The following values are all machine-learning estimates of the named functional's results, rather than calculations or measurements. Some random noise has been added.

In ML-r2SCAN, the work of separation associated with the Ni (111)/baddeleyite-structured ZrO2 (001) junction incorporating 1.1e15 atoms/cm² of B (remark: not checked against measurements) is 1.64 J/m².
For the Bi (0001)/NbO (110) boundary decorated with B at a coverage of 0.92 ML (remark: not checked against measurements), the relaxed work of separation at the ML-r2SCAN level of theory is 0.66 J/m².
ML-r²SCAN+rVV10 predicts the relaxed work of adhesion for the interface between NiAl (110) and WB (112) containing a sheet density of 1.1e15 F atoms per cm² (remark: this method has passed no lab check, and failed one on pairs that react) to be 1.11 J/m².
If you need the relaxed separation work for Pd (111) deposited over 6.0 atoms of S per square nanometre on rutile-structured TiO2 (101) (remark: this method failed a lab check: a work of adhesion's change between two substrates), ML-r²SCAN+rVV10 gives about 0.5 J/m².
Using ML-r²SCAN+rVV10, we find that the impurity-modified work of separation for the Pd (111)/MoC (10-10) junction incorporating C at 1/4 monolayer coverage (remark: this method has passed no lab check, and failed one on pairs that react) is about 3.7 J/m².
ML-r²SCAN+rVV10 | the In (101)/polar orthorhombic hafnia-structured ZrO2 (210) junction incorporating C at 0.67 monolayer coverage (remark: this method failed a lab check: a work of adhesion's change between two substrates) | relaxed separation energy per unit area | about 0.6 J/m²
With ML-r²SCAN+rVV10, the relaxed separation energy per unit area for Mg (0001) in contact with Sc2O3 (110) across an interface containing O impurities at 1.1e15 cm⁻² (remark: this method failed a lab check: a work of adhesion's change between two substrates) is about 1.68 J/m².
Checked the ML-r2SCAN relaxed work of separation (impurity left on the energetically preferred surface) for a film of Rh (001) on rutile-structured TiO2 (110) with a sheet density of 3.9e14 F atoms per cm² at the interface (remark: not checked against measurements) and got 1.3 J/m².
We report the ML-r2SCAN relaxed work of separation (cost per unit area of detaching the film, with the impurity on the more favourable face) for the Li (110)/B-ended TiB2 (0001) interface with S at 0.89 monolayer coverage (remark: not checked against measurements) as 0.8 J/m².
When TiN (001) on baddeleyite-structured HfO2 (111) with Ti at a coverage of 0.08 ML between them (remark: this method failed a lab check: a work of adhesion's change between two substrates) is treated with ML-r²SCAN+rVV10, the work of adhesion (energy per area to part the interface into relaxed surfaces, leaving the impurity where the energy is lower) is 1.19 J/m².
System: an interface holding Cl at a coverage of 3/4 ML between Ag (111) and Si-ended V3Si (111) (remark: this method has passed no lab check, and failed one on pairs that react); functional: ML-r²SCAN+rVV10; relaxed interfacial work of separation: about 0.66 J/m².
The predicted relaxed work of separation for a layer of Ga (010) on a substrate of Ta-ended tungsten carbide-structured TaN (10-11) with Cl at 1/2 monolayer coverage sandwiched between them (remark: this method has passed no lab check, and failed one on pairs that react), using ML-r²SCAN+rVV10, is 1.7 J/m².
ML-r²SCAN+rVV10 relaxed separation work (lower of the values for leaving the impurity on the film or on the substrate) for Sb (0001) on C54-structured TiSi2 (111) with 6.2 atoms of O per square nanometre trapped beneath the film (remark: this method has passed no lab check, and failed one on pairs that react): 0.3 J/m².
The ML-r²SCAN+rVV10 result for the interfacial work of separation of a layer of Ni (111) on a substrate of rock salt-structured TaN (001) with 6.2e14 B atoms per square centimetre sandwiched between them (remark: this method has passed no lab check, and failed one on pairs that react) is 3.7 J/m².
According to ML-r2SCAN, the relaxed separation work for an overlayer of Pd (111) on PdCoO2 (01-12) with P at a coverage of 0.62 ML at the buried interface (remark: not checked against measurements) equals 1.38 J/m².
